Estimates for ideal, clean interfaces

Fm-3m Ag(111) on Cmcm InBr(010); ML-r²SCAN+rVV10 (remark: this method failed a lab check: work of separation); W_sep: 0.68 J/m^2
P63/mmc Os(10-10) on I4/mmm Ba3In2O6(001); ML-r²SCAN+rVV10 (remark: this method failed a lab check: work of separation); W_sep: 1.95 J/m^2
P6/mmm YB2(10-10)/P6_3/mmc Hf2S(10-10); ML-r²SCAN+rVV10; W_sep: 4.05 J/m^2
Fm-3m ScB12(100) on I41/a SrWO4(112); ML-r²SCAN+rVV10 (remark: this method failed a lab check: work of separation); W_sep: 1.06 J/m^2